Estimates, from a fitted model

# ML-estimated static dielectric constant; ML-estimated Debye temperature [K]
BO3Sc0.98Yb0.02 is 12.8, 705
Na3Sr2ScAs2O10 is 10.7, 424
olivine-type GeNaO4Tm is 9.0, 410
As2B is 14.1, 432
Ba1.6Sr0.4TbNbCe0.018O6.036 is 39.5, 415
H2HoIO2 is 10.6, 251
DyO10Sr4Y3 (Cm) is 17.6, 421
AsBeKO4 is 6.1, 439
CoO7Si2Zn2 is 7.4, 468
Ba2MgO7Ti2 is 21.9, 427
Ba2LaO6Ta is 39.7, 322
CdBr2O6 is 7.6, 228
Ca3Sr3Sb6O19 is 15.8, 463
Na2Cu(TiO3)2 (Pca21) is 16.5, 480
In0.05Y0.95CrO4 is 13.2, 471
FeLa2MnSe6 is 23.9, 220
Zn3Ru0.01C0.99O0.396 is 18.9, 385